Neither calculated nor measured, every value below is a machine-learned model's estimate of what the named method would find. Some random noise has been added.

The value we adopt for the estimated r2SCAN segregation energy (final minus initial energy as the dopant leaves the semiconductor interior for the best interface site) of C at an interstitial site where amorphous Al0.8Y0.2O1.5 meets Ge(001) (remark: an idealized interface; a learned potential made the glass) is -1.2 eV.
Based on estimated HSE06, the defect-defect binding energy for one S atom in place of a host O atom immediately neighbouring As on the La sublattice in LaAlO3 (R-3c) (remark: all defects neutral) is estimated at 1.0 eV.
Method: estimated r2SCAN; property: segregation energy (final minus initial energy as the dopant leaves the semiconductor interior for the best interface site); structure: Cl at an interstitial site at the interface between ScNiSi and Si(001) (remark: an idealized interface); value: -4.1 eV.
In this work, the binding energy for an interstitial Au atom directly beside Te at a site normally held by C in 4H-SiC (remark: all defects neutral) at the estimated HSE06 level is 1.5 eV.
Checked the estimated r2SCAN dopant segregation energy for an interstitial O atom sitting between the TiAl2 film and the Si(111) surface (remark: an idealized interface) and got -0.5 eV.
The binding energy (energy released when two neutral defects form a neutral pair) that estimated HSE06 assigns to the nearest-neighbour pair of Ca occupying one Mo site and a single Au atom replacing Mo in monolayer MoSe2 is 1.08 eV.
Q: What is the estimated HSE06 defect-defect binding energy for the H-on-Ge substitution adjacent to an extra Zr atom between lattice sites in SiGe (F-43m) (remark: all defects neutral)? A: 3.0 eV.
Property: relaxed separation work (lower of the values for leaving the impurity on the film or on the substrate); system: the Cu(001)/litharge-type SnO(001) interface with 0.44 ML of O (remark: this method failed a lab check: a work of adhesion's change between two substrates); estimated r2SCAN+rVV10 value: 1.37 J/m².
In the estimated r2SCAN description of In(101) on orthorhombic perovskite-type YAlO3(100) with 4.4 atoms of N per square nanometre where the two meet (remark: not checked against measurements), the interfacial work of separation is 0.8 J/m².
Turning to the Se-on-P substitution and Pt on the Ga sublattice on neighbouring sites in GaP, the estimated HSE06 neutral binding energy (referenced to the two isolated neutral defects, positive if pairing is favoured) amounts to 0.6 eV.
